rhombohedral LaAlO3(0001) with an orthorhombic NiB(010) overlayer by ML-r²SCAN+rVV10 (remark: this method failed a lab check) -> work of separation 0.9 J/m²
NbIr8 (411) surface (I4/mmm) by ML-r2SCAN -> work function 5.1 eV
bilayer Nb2CS2 by ML-r²SCAN+rVV10 (remark: this method failed a lab check) -> work of separation 0.38 J/m²
Ca2LaInTe4 (P2/m) by ML-r²SCAN+rVV10 -> bulk modulus 38 GPa
Ba3LaCo24 (P4/mmm) by ML-r2SCAN -> shear modulus 32 GPa
ZnCdSiTe4 (P4122), carriers: holes by ML-HSE06 with spin-orbit coupling where it matters, averaged at 300 K, over all directions -> mean hole mass in HSE06 0.5 mₑ
TlAgMoS4 (I-4) by ML-r²SCAN+rVV10 -> formation energy -0.4 eV per atom
LuY3O6 (C2), substitutional Ta impurity at the Lu site, optimal growth conditions for forming the defect by ML-r²SCAN with HSE06 band edges (remark: further charges may be stable) -> formation energy with Fermi level in mid gap -1.6 eV
Fe4Ni3Ge5 (Pmm2) by ML-r2SCAN -> estimated band gap 0.0 eV
amorphous GeMgOx (Ge:Mg = 78:22) by ML-r2SCAN (remark: a learned potential made the glass) -> static dielectric constant 8
Ag2SeS3 (P-1) by ML-r²SCAN+rVV10 -> mean lattice thermal conductivity with one isotope of each element at 300 K by the Boltzmann equation in r2SCAN 0.6 W/(m K)
Ca5LaN4 (C2/m) by ML-r2SCAN -> formation energy -1.0 eV per atom
ordered Mg0.25Hg0.75Se (P-43m), H in an interstitial position by ML-DD-RSH-CAM (remark: further charges may be stable) -> transition level above valence band (+1/0) 1.1 eV
Sc2ZrAuB (P4/mmm) by ML-r2SCAN -> plasma frequency 3.0 eV
SbO(PO4) (P4/n) by ML-r2SCAN (remark: without LO-TO splitting) -> highest zone-center phonon frequency 1132 cm⁻¹
orthorhombic Sr2In2O5(100) with an orthorhombic Cu3Sn(001) overlayer by ML-r²SCAN+rVV10 (remark: this method failed a lab check) -> work of separation 1.8 J/m²
Y2Sc2Sn2O (I4/mmm) by ML-r2SCAN -> estimated band gap 0.0 eV
bilayer LiSnPO3F(OH) by ML-r²SCAN+rVV10 (remark: this method failed a lab check) -> work of separation 0.54 J/m²
Cd6HfO8 (Fm-3m), Hf on the Cd site by ML-HSE06 (remark: further charges may be stable) -> transition level above valence band (0/-1) 2.8 eV
Cs3InBiAs (Ima2) by ML-r²SCAN+rVV10 -> hole mass 1.3 m_e
Er(OH)2Br (C2221), T = 300 K by ML-r²SCAN+rVV10 -> isotopically pure lattice thermal conductivity 4 W/(m K)
NaTl3Ce2O6 (P21/c) by ML-r²SCAN+rVV10 -> formation energy -2.3 eV per atom
amorphous WNbOx (W:Nb = 69:31) by ML-r²SCAN+rVV10 (remark: a learned potential made the glass) -> density 4.8 g/cm³
β-Al0.75In0.5Ga0.75O3/β-AlGa0.75In0.25O3 heterojunction grown on β-Al0.25Ga1.75O3(010) by an ML model of a dielectric-dependent hybrid with spin–orbit coupling (remark: this method failed a lab check) -> electron barrier from the first layer into the second 0.7 eV
In2Cu2Zr3S8 (C2/m) by ML-HSE06 -> estimated band gap 1.2 eV
Pm-3m ScF3(110) on C2/m AlNbO4(110) by ML-r²SCAN+rVV10 (remark: this method failed a lab check) -> work of separation 1.2 J/m²
SrAl2O4 (Fd-3m), temperature: 300 by ML-r2SCAN -> mean lattice thermal conductivity with one isotope of each element at 300 K by the Boltzmann equation in r2SCAN 4 W/(m K)
Mg3CuO4 (Cm), substitutional In impurity at the Cu site, optimal growth conditions for forming the defect by ML-r²SCAN with HSE06 band edges (remark: further charges may be stable) -> formation energy with Fermi level in mid gap 1.4 eV
amorphous MgSiOx (Mg:Si = 79:21) by ML-r²SCAN+rVV10 (remark: a learned potential made the glass) -> formation energy -3.0 eV/atom
cubic InP(100) with a hexagonal Co(0001) overlayer, fit 2 by ML-r²SCAN+rVV10 (remark: this method failed a lab check) -> work of separation 2.7 J/m²
amorphous SiScLaOx (Si:Sc:La = 63:31:6) by ML-r2SCAN (remark: a learned potential made the glass) -> formation energy -3.2 eV/atom
BaCa7Mg5Ga (Amm2) by ML-r2SCAN -> estimated band gap 0.0 eV